ML-r2SCAN meta-GGA predicts that NaTiSiRhC2O10 (space group No. 2) has an electron density of states mass of 9.4 m_e. ML-r2SCAN meta-GGA gives KGeNbO5 (space group No. 15) an electron density of states mass of 1.79 m_e. ML-r2SCAN meta-GGA gives K3ScIn2O6 (space group No. 8) an electron density of states mass of 0.40 m_e. ML-r2SCAN meta-GGA predicts that Na3LiMn2Tl4O12 (space group No. 14) has an electron density of states mass of 0.42 m_e. ML-r2SCAN+rVV10 predicts that Sc2Al3In6Ga3Se18 (space group No. 156) has an electron density of states mass of 0.40 m_e. ML-r2SCAN meta-GGA predicts that SrNb3O7N (space group No. 8) has an electron density of states mass of 1.55 m_e. ML-r2SCAN meta-GGA predicts that TlYS2 (space group No. 166) has an electron density of states mass of 3.1 m_e. ML-r2SCAN meta-GGA gives BiZn2O2(PO4) (space group No. 63) an electron density of states mass of 1.48 m_e. ML-r2SCAN meta-GGA gives K3MgF5 (space group No. 156) an electron density of states mass of 0.59 m_e. ML-r2SCAN meta-GGA gives In2O(AsO4) (space group No. 2) an electron density of states mass of 0.42 m_e. ML-r2SCAN+rVV10 predicts that CsAsS3 (space group Cmce) has an electron density of states mass of 1.65 m_e. ML-r2SCAN+U predicts that BiV3(PO4)4 (space group No. 1) has an electron density of states mass of 9.2 m_e. ML-HSE06 with spin–orbit coupling predicts that Cu4NiGe2S7 (space group Cmmm) has an electron density of states mass of 2.49 m_e. ML-r2SCAN meta-GGA gives gadolinium(III) fluoride (GdF3) (space group No. 62) an electron density of states mass of 37 m_e. ML-r2SCAN+rVV10 gives CaSb2F12 (space group No. 2) an electron density of states mass of 0.85 m_e. ML-r2SCAN+rVV10 gives C10H12CdN4O4 (space group No. 2) an electron density of states mass of 7.9 m_e. ML-r2SCAN meta-GGA gives Ca2LaTaN4 (space group P-1) an electron density of states mass of 1.12 m_e. ML-r2SCAN meta-GGA predicts that Sr3SnNb8O24 (space group No. 2) has an electron density of states mass of 5.1 m_e. ML-r2SCAN+rVV10 predicts that C6H4AgN3O3 (space group No. 14) has an electron density of states mass of 5.5 m_e. ML-r2SCAN+rVV10 predicts that HfSiTe4 (space group Cmc21) has an electron density of states mass of 0.80 m_e. ML-r2SCAN meta-GGA gives alpha-anhydrous magnesium sulfate an electron density of states mass of 0.50 m_e. ML-r2SCAN+U+rVV10 predicts that Cs2WI2F4 (space group No. 12) has an electron density of states mass of 17.0 m_e. ML-r2SCAN+U predicts that La3Mn4Cr3Sb3S6O42 (space group No. 2) has an electron density of states mass of 8.9 m_e. ML-r2SCAN+rVV10 gives SrBiGaS4 (space group No. 11) an electron density of states mass of 1.35 m_e. ML-r2SCAN meta-GGA gives Cs3Ag(AsO4)2 (space group C2/m) an electron density of states mass of 6.9 m_e. ML-r2SCAN meta-GGA predicts that La2CuAlSe5 (space group Cmc21) has an electron density of states mass of 0.78 m_e. ML-r2SCAN+rVV10 predicts that CsAuHfS3 (space group No. 63) has an electron density of states mass of 1.77 m_e. ML-r2SCAN meta-GGA gives nickel metasilicate (NiSiO3) (space group No. 62) an electron density of states mass of 15.0 m_e. ML-r2SCAN+U gives Mg3V2O5 (space group No. 166) an electron density of states mass of 0.42 m_e. ML-r2SCAN+rVV10 predicts that NaCu2NpCl8 (space group No. 2) has an electron density of states mass of 6.6 m_e. ML-r2SCAN meta-GGA gives NaRbCO3 (space group No. 174) an electron density of states mass of 0.59 m_e. ML-r2SCAN+rVV10 predicts that C3H6F8Na2O4 (space group P-1) has an electron density of states mass of 3.8 m_e.